Machine-learning estimates, not calculations

Task: estimate the ML-HSE06 result for a Mn–F defect pair (Mn_i–F_i) in 4H-silicon carbide.
Answer: binding energy (positive if they attract) (F_i(-1) + Mn_i(0) → F_i–Mn_i(-1)) 0.57 eV

Q: What does surrogate HSE06 give for a P–Mg defect pair (P_O–Mg_Si) in alpha-quartz silicon dioxide?
A: The binding energy (positive if they attract) (Mg_Si(-1) + P_O(+1) → Mg_Si–P_O(0)) is 4.54 eV.

Q: What does ML-estimated HSE06 give for Li on Mo's site next to Re on Mo's site in 2H-MoS2 in P63/mmc (remark: shallow levels aren't counted)?
A: The transition level below conduction band (0/-1) is 1.18 eV.

Task: estimate the ML-estimated HSE06 result for a Cu–vacancy defect pair (Cu_i–V_Mg) in MgO (magnesia) in Fm-3m.
Answer: binding energy (positive if they attract) (v_Mg(-2) + Cu_i(+1) → v_Mg–Cu_i(-1)) 2.42 eV

Q: What does ML-predicted r²SCAN give for Mn migration by the interstitial mechanism in Al2O3 in R-3c (corundum, charge +2)?
A: The migration barrier is 3.53 eV.

Q: What does surrogate r²SCAN give for Sb migration by the interstitial mechanism in BAs in F-43m (zinc-blende, charge +3)?
A: The migration barrier is 2.68 eV.

Q: What does ML-estimated HSE06 give for a Ni–Be defect pair (Ni_i–Be_Ga) in zinc-blende gallium(III) arsenide in F-43m (remark: shallow levels aren't counted)?
A: The transition level above valence band (0/-1) is 0.55 eV.

Q: What does surrogate HSE06 give for a K–Al defect pair (K_Hf–Al_Hf) in HfZrO4 (HZO) in Pc (an ordered alloy) (remark: shallow levels aren't counted)?
A: The transition level above valence band (0/-1) is 1.25 eV.

Q: What does surrogate HSE06 give for a Ti–Sn defect pair (Ti_Zn–Sn_Zn) in zinc-blende ZnSe?
A: The binding energy (positive if they attract) (between neutral defects) is 0.25 eV.

Task: estimate the ML-HSE06 result for B on Sn's site next to interstitial F in alpha-SnO in P4/nmm.
Answer: binding energy (positive if they attract) (B_Sn(+1) + F_i(0) → B_Sn–F_i(+1)) 0.72 eV

Q: What does ML-predicted HSE06 give for interstitial vanadium diffusion in tetragonal zirconium oxide in P42/nmc (q=+5)?
A: The migration barrier is 2.52 eV.

Task: estimate the ML-estimated HSE06 result for a Na–Na defect pair (Na_i–Na_Hf) in baddeleyite-type hafnium dioxide.
Answer: binding energy (positive if they attract) (Fermi level at the host's own trapped hole's level) 0.16 eV

Task: estimate the ML-HSE06 result for O_i migration in wurtzite aluminum nitride in P63mc (q=+2).
Answer: migration barrier 2.44 eV

Q: What does surrogate HSE06 give for N on O's site next to W on Sr's site in tetragonal SrTiO3 in I4/mcm?
A: The binding energy (positive if they attract) (between neutral defects) is 2.31 eV.

Task: estimate the ML-estimated HSE06 result for a vacancy of Ga next to interstitial O in β-Ga2O3 in C2/m.
Answer: binding energy (positive if they attract) (between neutral defects) 2.35 eV

Q: What does ML-estimated HSE06 give for a Fe–Pd defect pair (Fe_i–Pd_Si) in diamond cubic silicon in Fd-3m?
A: The binding energy (positive if they attract) (Pd_Si(0) + Fe_i(+1) → Pd_Si–Fe_i(+1)) is 0.71 eV.

Q: What does ML-estimated HSE06 give for a Ga–F defect pair (Ga_i–F_N) in alpha-gallium(III) nitride (remark: shallow levels aren't counted)?
A: The transition level below conduction band (+5/+3) is 2.59 eV.

Q: What does estimated HSE06 give for a Ti–Na defect pair (Ti_Cu–Na_Cu) in cuprite (dicopper oxide)?
A: The binding energy (positive if they attract) (Na_Cu(0) + Ti_Cu(0) → Na_Cu–Ti_Cu(0)) is 0.17 eV.

Task: estimate the ML-predicted HSE06 result for a Si–Fe defect pair (Si_Ge–Fe_Ge) in argutite (germanium oxide).
Answer: binding energy (positive if they attract) (between neutral defects) 0.17 eV

Task: estimate the ML-estimated r²SCAN result for Ag migration by the interstitial mechanism in La2O3 in P-3m1 (hexagonal, charge +2).
Answer: migration barrier 1 eV

Task: estimate the estimated r²SCAN result for vacancy-mediated F diffusion on the O sublattice in rutile titania in P42/mnm (q=+3).
Answer: migration barrier 0.94 eV

Task: estimate the estimated r²SCAN result for vacancy-mediated Mn diffusion on the C sublattice in diamond-cubic carbon in Fd-3m (q=-2).
Answer: migration barrier 6.88 eV

Task: estimate the ML-estimated HSE06 result for a P–Ga defect pair (P_Te–Ga_Zn) in cubic zinc telluride.
Answer: binding energy (positive if they attract) (between neutral defects) 2.88 eV